Machine-learning estimates, not calculations

Compound; Method; Remark; Work of separation (WoS) [J m-2]
CoSn2(100)/PdGe(111) stack; ML-predicted r2SCAN+rVV10; -; 2
Cr(111)/Cr2AlC(0001) stack; ML-predicted r2SCAN+rVV10; -; 4.6
Cmcm YGe3(010) on P-3m1 SiTe2(10-10); ML-predicted r2SCAN+rVV10; -; 2
In(101)/CuGaSe2(101) stack; ML-predicted r2SCAN+rVV10; this method failed a lab check: work of separation; 0.7
P63/mmc Ti2AlN(10-10) on R-3m PtTe(0001); ML-predicted r2SCAN+rVV10; -; 1.1
monoclinic MoO2(010)/Rh(111) stack; ML-predicted r2SCAN+rVV10; -; 2.2
TaS2(0001)/Sc2C(0001) stack; ML-predicted r2SCAN+rVV10; -; 4.3
WN(10-12)/CaAg(001) stack; ML-predicted r2SCAN+rVV10; -; 2.4